Properties predicted by machine learning for known or invented materials (not first-principles results).

Calculations on the (010) surface of Ti3Nb2V3Sn20Rh2 (Cmm2) with ML-r²SCAN yield a DFT-r2SCAN OOH adsorption energy of 2.96 eV.

Calculations on a (010) slab of Zn₁₅AuN₁₅ (Pmn2₁, #31) with an ML model of the study of adsorption in HSE06 (starting from r2SCAN's structures) yield a S adsorption energy (HSE06) of -0.33 eV.

Calculations on a (010) slab of Li₂La₃In₂ (Ccc2, #37) with an ML model of the study of adsorption in HSE06 (starting from r2SCAN's structures) yield a H₂O adsorption energy (HSE06) of -0.79 eV.

With an ML model of the study of adsorption in HSE06+D4 (starting from r2SCAN+rVV10's structures), we obtain for the (010) surface of Li2CdGeS4 (Pmn21) a H adsorption energy (HSE06+D4) of 1.40 eV.

Calculations on a (112̄0) slab of LiNbO₃ (R3c, #161) with ML-r²SCAN yield a DFT-r2SCAN NH₃ adsorption energy of -1.21 eV.

With an ML model of the study of adsorption in HSE06+D4 (starting from r2SCAN+rVV10's structures), we obtain for the (203) surface of NaCuTe (P4/nmm) a H adsorption energy (HSE06+D4) of 1.29 eV.

With ML-RPBE, we obtain for a (001) slab of SrIn₂Fe₄SiGe₆ (Amm2, #38) a DFT-RPBE CO adsorption energy of -0.74 eV.

With ML-RPBE, we obtain for a (112) slab of TiHf₂Ge (P4₂/mmc, #131) a RPBE-calculated chlorine adsorption energy ΔE_Cl* of -2.66 eV.

With ML-r²SCAN, we obtain for the (30-1) surface of TiAl5Ga2Pd18 (C2) a DFT-r2SCAN OH adsorption energy of -1.13 eV.

With ML-r²SCAN, we obtain for a (101) slab of Er₈Os₅Cu₃ (P4/mmm, #123) a meta-GGA (r2SCAN) adsorption energy for *O of -2.58 eV.

Calculations on a (116) slab of Ti₂₀Zn₃Te₉ (P4̄m2, #115) with ML-r²SCAN yield a meta-GGA (r2SCAN) adsorption energy for *O of -3.50 eV.

Calculations on a (011̄2) slab of MgCoO₂ (P3₁21, #152) with an ML model of the study of adsorption in HSE06 (starting from r2SCAN's structures) yield a H adsorption energy (HSE06) of 0.20 eV.

With ML-RPBE, we obtain for a (112̄0) slab of SrBiSb₂Pd₂Pt (R3m, #160) a DFT-RPBE CO adsorption energy of -0.93 eV.

With an ML model of the study of adsorption in HSE06 (starting from r2SCAN's structures), we obtain for a (101̄1) slab of Cr₂AlPb (P6₃/mmc, #194) a S adsorption energy (HSE06) of -1.91 eV.

Calculations on a (101̄) slab of YZnB₂TeAsS (P1̄, #2) with an ML model of the study of adsorption in HSE06 (starting from r2SCAN's structures) yield an OH adsorption energy (HSE06) of -0.50 eV.

Calculations on a (001) slab of ZrWPd (P4/nmm, #129) with ML-r²SCAN yield a DFT-r2SCAN OH adsorption energy of -1.26 eV.

With ML-RPBE, we obtain for a (0001) slab of HfIr₂In₄ (R3̄m, #166) a RPBE-calculated oxygen adsorption energy ΔE_O* of 0.96 eV.

Calculations on the (110) surface of CaHf2ZrN4 (P2/m) with ML-RPBE yield a RPBE-calculated carbon adsorption energy ΔE_C* of 3.27 eV.

With an ML model of the study of adsorption in HSE06 (starting from r2SCAN's structures), we obtain for the (001) surface of MgRu4Sn6 (I-42m) a CO adsorption energy (HSE06) of -2.11 eV.

Calculations on a (100) slab of BaAg₂GeTe₄ (I222, #23) with ML-RPBE yield a RPBE-calculated oxygen adsorption energy ΔE_O* of 0.96 eV.

With an ML model of the study of adsorption in HSE06 (starting from r2SCAN's structures), we obtain for a (151) slab of Ca₂CuTe (Cmcm, #63) a CO adsorption energy (HSE06) of -1.07 eV.

Calculations on a (111) slab of Pd₃Sn (Pm3̄m, #221) with ML-RPBE yield a DFT-RPBE CO adsorption energy of -1.42 eV.

With an ML model of the study of adsorption in HSE06 (starting from r2SCAN's structures), we obtain for the (111) surface of Ca2Ga9Cu12Sn5 (C2/m) a S adsorption energy (HSE06) of -1.34 eV.

With ML-r²SCAN, we obtain for a (010) slab of FeZnSb₆ (C2/m, #12) a DFT-r2SCAN H₂O adsorption energy of -0.45 eV.